ML estimates for possibly hypothetical materials (not simulated directly)

| Formula | Functional | Remark | Modulus of elasticity in tension [GPa] |
|---|---|---|---|
| a-NbGeAs (atomic ratio Nb:Ge:As = 41:49:10) | ML-r²SCAN+rVV10 | a learned potential made the glass | 111 |
| a-Nb₂₀.₉Ti₅.₇Si₃.₃O₇₀.₁ | ML-r²SCAN+rVV10 | a learned potential made the glass | 72 |
| a-Al₂₅.₆Hf₈.₉Ti₆.₁O₄₁.₆N₁₇.₈ | ML-r²SCAN+rVV10 | a learned potential made the glass | 167 |
| a-Ti₁₃.₈Zn₉.₆Te₉.₂Ba₅.₈O₆₁.₅ | ML-r²SCAN+rVV10 | a learned potential made the glass | 66 |
| a-Ti₁₅.₂Al₁₂.₉Bi₈.₉O₆₃ | ML-r²SCAN+rVV10 | a learned potential made the glass | 103 |
| a-Al₂₄.₇Te₁₀.₁Ti₂.₆O₆₂.₅ | ML-r²SCAN+rVV10 | a learned potential made the glass | 106 |
| a-WBTe (atomic ratio W:B:Te = 88:6:6) | ML-r2SCAN meta-GGA | a learned potential made the glass; the modulus is about 15% above a fully relaxed glass's | 201 |
| a-W₂₁.₃Ba₇.₅O₇₁.₃ | ML-r²SCAN+rVV10 | a learned potential made the glass | 33.7 |
| a-Te₁₇.₆Al₁₅.₈Ge₂.₅O₆₄ | ML-r²SCAN+rVV10 | a learned potential made the glass | 66 |
| a-Ti₁₇.₃Si₉.₇Nb₃.₃La₃O₆₆.₇ | ML-r²SCAN+rVV10 | a learned potential made the glass | 90 |
| a-Sn₂₃.₄Si₅.₉Zn₄.₂Al₁.₄O₆₅ | ML-r²SCAN+rVV10 | a learned potential made the glass | 112 |
| a-TaSiOH (atomic ratio Ta:Si:O:H = 22:47:16:15, density 2.204 g/cm³) | ML-r²SCAN+rVV10 | a learned potential made the glass | 111 |
| a-Hf₃₂Si₁.₃O₆₆.₇ | ML-r²SCAN+rVV10 | a learned potential made the glass | 149 |
| a-Al₂₂.₈In₁₇.₂O₆₀ | ML-r²SCAN+rVV10 | a learned potential made the glass | 128 |
| a-Al₃₀.₈Mg₄.₅In₃.₇Ge₁.₆O₅₉.₄ | ML-r²SCAN+rVV10 | a learned potential made the glass | 146 |
| a-Si₁₄.₈Mg₁₃.₆Hf₉.₅O₆₂.₁ | ML-r²SCAN+rVV10 | a learned potential made the glass | 107 |